Ga$_7$Ge$_5$Si$_4$As$_{84}$ glass was studied in ML-r²SCAN+D3 (remark: a learned potential made the glass), where its form. energy equals -0.11 eV atom⁻¹.
Sr$_3$Ca$_3$Fe$_4$O$_{12}$ (P6$_3$, hexagonal) was studied in ML-r²SCAN+rVV10 (remark: without LO-TO splitting), where its highest optical phonon frequency at Γ equals 770 cm⁻¹.
Vacancy-mediated Se self-diffusion in Tb$_2$Se$_3$ (Fddd, orthorhombic) (ion charge: 2, path: the easiest) was studied in ML-HSE06 on a learned potential's paths, where its migration energy equals 1.66 eV.
44.2Ta$_2$O$_5$-35.7SiO$_2$-10.9La$_2$O$_3$-9.3HfO$_2$ glass (mol%) was studied in ML-r²SCAN with HSE06's shift (remark: a learned potential made the glass; this method failed a lab check), where its predicted Tauc optical gap equals 4.94 eV.